Estimates for ideal, clean interfaces

With surrogate r2SCAN+rVV10, we obtain for Zr$_{3}$AlN(010) with a MgAg(110) overlayer an interface separation energy of 2.8 J m⁻².